Estimates, from a fitted model

For each compound: ML-estimated Young's modulus [GPa]; ML-estimated isotropic shear modulus [GPa]
Ca3Bi7 | 46.8 17.4
Fe2AlN (P63/mmc) | 240 92
Ta$_{0.54}$Co$_{0.0074}$Fe$_{0.3626}$Al$_{0.09}$ | 256 96
Hf$_{2}$ZrAs$_{4}$ | 161 66